Surrogate-model predictions for known or invented materials (not simulated directly)

| crystal | theory | remark | effective workfunction Φ_eff [eV] |
|---|---|---|---|
| NbBi deposited on amorphous ZrO2 | ML-r2SCAN | a learned potential made the glass; this method failed a lab check | 4.3 |
| crystalline IrW deposited on amorphous HfO2 | ML-r2SCAN | a learned potential made the glass; this method failed a lab check | 4.4 |
| crystalline HfMoC2 on amorphous HfO2 | ML-r2SCAN | a learned potential made the glass; this method failed a lab check | 4.1 |
| crystalline V3AlN4 deposited on amorphous ZrO2 | ML-r2SCAN | a learned potential made the glass; this method failed a lab check | 3.7 |
| Pb3Co deposited on amorphous SiO2 | ML-r2SCAN | a learned potential made the glass; this method failed a lab check | 3.9 |
| ZnLu on amorphous Al2O3 | ML-r2SCAN | a learned potential made the glass; this method failed a lab check | 3.4 |
| ReRu deposited on amorphous HfO2, interfacial oxygen 4.5 nm⁻² | ML-r2SCAN | a learned potential made the glass; this method failed a lab check | 4.8 |
| CuIr deposited on amorphous Al2O3 | ML-r2SCAN | a learned potential made the glass; this method failed a lab check | 4.4 |